These calculated values have been blurred a little, so none is exact

{"compound": "rock-salt titanium(III) nitride", "space_group": "No. 225", "system": "diffusion of the W_{Ti}-v_{Ti} complex", "method": "approximate DFT (r2SCAN)", "three-dimensional migration energy [eV]": 4.3}